ML-HSE06 gives O-site F in ZnGaON [Pca2₁] (remark: further charges may be stable) a trap level E_t − E_v (+/0) of 2.7 eV.

ML-r2SCAN predicts that Cs₃CoO₆ [Pc] has a ΔH_f of -1.1 eV atom⁻¹.

ML-r2SCAN gives Ca₃Mg₃In₈ [Immm] a predicted energy band gap of 0.0 eV.

ML-r2SCAN gives Cu2NiSnO4 [C2/m] a compression modulus of 145 GPa.

ML-r2SCAN predicts that RbNaScC₂F₉ [Cmmm] (remark: without LO-TO splitting) has a highest optical phonon frequency at Γ of 1443 1/cm.

ML-r2SCAN gives Ca and Ni on each other's sites in Ca3InGa7Ni4 [P2] (charge: 0) a formation energy of a close antisite pair of 2.3 eV.

ML-HSE06 gives amorphous Si42Al38La20 oxynitride with 10% N (remark: a learned potential made the glass) a predicted bandgap with tail states of 4.8 eV.

ML-r2SCAN+rVV10 predicts that a-Si₀.₆₂Al₀.₂₄La₀.₁₄O₀.₇₂N₀.₇₂ (remark: a learned potential made the glass) has a density ρ of 3.6 g/cm3.